1. P63/mmc Ti2AlC(0001) on R-3m CuInO2(01-12): ML-r2SCAN+rVV10 with HSE06 band edges (remark: this method failed a lab check) n-type Schottky barrier height 0.2 eV
2. tetragonal BiOF(001) contacted by orthorhombic Ru5Si3(110): ML-r2SCAN+rVV10 with HSE06 band edges (remark: this method failed a lab check) n-type Schottky barrier height 0.8 eV
3. orthorhombic GeSe(100) contacted by tetragonal Mo3B2(110): ML-r2SCAN+rVV10 with HSE06 band edges (remark: this method failed a lab check) n-type Schottky barrier height 0.4 eV
4. cubic BeS(110) contacted by cubic HfN(100): ML-r2SCAN+rVV10 with HSE06 band edges (remark: this method failed a lab check) n-type Schottky barrier height 1.1 eV
5. zircon GdVO4(100) contacted by bct In(001): ML-r2SCAN+rVV10 with HSE06 band edges (remark: this method failed a lab check; 4f levels left out) n-type Schottky barrier height 0.3 eV
6. Pm-3m NdZn(100) on R3m MoS2(0001): ML-r2SCAN+rVV10 with HSE06 band edges (remark: this method failed a lab check; 4f levels left out) n-type Schottky barrier height 0.5 eV
7. orthorhombic LaOS(110) contacted by tetragonal TiH2(101), fit 2: ML-r2SCAN+rVV10 with HSE06 band edges (remark: this method failed a lab check) n-type Schottky barrier height 1.8 eV
8. I4/mmm NbPd3(001) on C2/m As2Te3(001): ML-r2SCAN+rVV10 with HSE06 band edges (remark: this method failed a lab check) n-type Schottky barrier height 0.1 eV
9. orthorhombic Y3TaO7(110) contacted by hexagonal Re(10-10): ML-r2SCAN+rVV10 with HSE06 band edges (remark: this method failed a lab check) n-type Schottky barrier height 1.3 eV
10. tetragonal LuVO4(110) contacted by hexagonal WC(10-10): ML-r2SCAN+rVV10 with HSE06 band edges (remark: this method failed a lab check) n-type Schottky barrier height 0.8 eV
11. P4/mmm NbIr(110) on R-3 MnTiO3(10-14): ML-r2SCAN+rVV10 with HSE06 band edges (remark: this method failed a lab check) n-type Schottky barrier height 1.0 eV
12. orthorhombic Rb2Se3(010) contacted by face-centered cubic Al(100): ML-r2SCAN+rVV10 with HSE06 band edges (remark: this method failed a lab check) n-type Schottky barrier height 0.3 eV
13. triclinic HfZrO4(110) [baddeleyite (110)] contacted by hexagonal Be(0001): ML-r2SCAN+rVV10 with HSE06 band edges (remark: this method failed a lab check) n-type Schottky barrier height 1.4 eV
14. cubic PbS(100) contacted by NaCl-type TbAs(100): ML-r2SCAN+rVV10 with HSE06 band edges (remark: this method failed a lab check; 4f levels left out) n-type Schottky barrier height -0.1 eV
15. hexagonal SrAs(10-10) contacted by tetragonal Nb5Se4(100): ML-r2SCAN+rVV10 with HSE06 band edges (remark: this method failed a lab check) n-type Schottky barrier height 0.1 eV
16. Fm-3m ThP(100) on Pmc21 AlGaN2(010) [wurtzite (10-10)]: ML-r2SCAN+rVV10 with HSE06 band edges (remark: this method failed a lab check) n-type Schottky barrier height 1.7 eV
17. monoclinic SrGa4O7(110) contacted by cubic ScPt3(100): ML-r2SCAN+rVV10 with HSE06 band edges (remark: this method failed a lab check) n-type Schottky barrier height 0.7 eV
18. Fm-3m Ag(110) on P-3m1 Pd3P2S8(0001): ML-r2SCAN+rVV10 with HSE06 band edges (remark: this method failed a lab check) n-type Schottky barrier height 0.4 eV
19. orthorhombic PbBi2S4(001) contacted by cubic LaRu2(111): ML-r2SCAN+rVV10 with HSE06 band edges (remark: this method failed a lab check) n-type Schottky barrier height -0.2 eV
20. hexagonal perovskite Ba5Ta4O15(0001) contacted by cubic LaPd3(110): ML-r2SCAN+rVV10 with HSE06 band edges (remark: this method failed a lab check) n-type Schottky barrier height 0.4 eV
21. cubic Ge(110) contacted by orthorhombic WTe2(001): ML-r2SCAN+rVV10 with HSE06 band edges (remark: this method failed a lab check) n-type Schottky barrier height 0.6 eV
22. rhombohedral SrCN2(01-12) contacted by face-centered cubic Au(100): ML-r2SCAN+rVV10 with HSE06 band edges (remark: this method failed a lab check) n-type Schottky barrier height 2.9 eV
23. rhombohedral Sb2Te3(0001) contacted by hexagonal Zr(0001): ML-r2SCAN+rVV10 with HSE06 band edges (remark: this method failed a lab check) n-type Schottky barrier height -0.2 eV
24. cubic C(110) contacted by tetragonal Pt3Ge(112), fit 2: ML-r2SCAN+rVV10 with HSE06 band edges (remark: this method failed a lab check) n-type Schottky barrier height 4.2 eV